AgB(SeO4)2 (C2/m) (at 300 K) was studied in ML-r²SCAN+U, where its lattice contribution to thermal conductivity in the isotopically pure limit equals 1.05 W m-1 K-1. C11H23N3OS2 (P-1) was studied in ML-r2SCAN, where its directionally averaged lattice thermal conductivity κl at 300 K for a monoisotopic composition (Peierls–Boltzmann equation, r2SCAN) equals 1.33 W m-1 K-1. Sr₂CaWO₆ (strontium calcium tungsten oxide) (C2/m) (calculated at 300 K) was studied in ML-r2SCAN, where its lattice contribution to thermal conductivity in the isotopically pure limit equals 2.14 W m-1 K-1. Within ML-r²SCAN+rVV10, Hg₃In₂Se₆ (mercury indium selenide) (Ibca) (temperature: 300) is found to have a directionally averaged lattice thermal conductivity κl at 300 K for a monoisotopic composition (Peierls–Boltzmann equation, r2SCAN) of 0.44 W m-1 K-1. Within ML-r²SCAN+rVV10, La₂ScN₃ (lanthanum scandium nitride) (P3̄m1) is found to have a directionally averaged lattice thermal conductivity κl at 300 K for a monoisotopic composition (Peierls–Boltzmann equation, r2SCAN) of 3.3 W m-1 K-1. Within ML-r2SCAN, NaLa₂VO₆ (sodium lanthanum vanadium oxide) (P1̄) (calculated at 300 K) is found to have a lattice contribution to thermal conductivity in the isotopically pure limit of 3.4 W m-1 K-1. AgYO₂ (silver yttrium oxide) (R3̄m) (calculated at 300 K) was studied in ML-r2SCAN, where its lattice contribution to thermal conductivity in the isotopically pure limit equals 15.8 W m-1 K-1. ordered Ga₀.₅Sc₀.₅N (Pna2₁) (temperature: 300) was studied in ML-r2SCAN, where its directionally averaged lattice thermal conductivity κl at 300 K for a monoisotopic composition (Peierls–Boltzmann equation, r2SCAN) equals 35 W m-1 K-1.